| formula | space group | theory | estimated Eg [eV] |
|---|---|---|---|
| CdMg2K12P42 | R3 | ML-r²SCAN | 2.29 |
| ordered CsK0.25Rb1.75YCl6 | P1 | ML-r²SCAN+rVV10 | 5.30 |